Rough figures, taken from calculations and perturbed at random.

Next is Mo3Si deposited on Si (100) (remark: this method failed its lab check), where approximate r2SCAN with HSE06 band edges puts the electron injection barrier at 0.2 eV.
For the electron injection barrier for Cmcm Pd3S(001) on F-43m AlSb(110) (remark: this method failed a lab check: a barrier's change between two metals on one substrate), the approximate r2SCAN+rVV10 with HSE06 band edges value is 1.31 eV.
Method: approximate r2SCAN with HSE06 band edges; property: electron injection barrier; structure: PdSi deposited on SiGe (110); value: 0.8 eV.
The approximate r2SCAN+rVV10 with HSE06 band edges data give the electron injection barrier for rhombohedral Sb (0001) on hexagonal GaN (11-20) (remark: this method failed a lab check: a barrier's change between two metals on one substrate) as 1.9 eV.
[approximate r2SCAN with HSE06 band edges] The electron injection barrier for YGe deposited on SiGe (100) is 0.82 eV.
